Estimates for ideal, clean interfaces

surrogate r2SCAN+rVV10 predicts that cubic cobalt disilicide (110)/hexagonal Nb5N6(0001) has an interface separation energy of 2.5 J/m².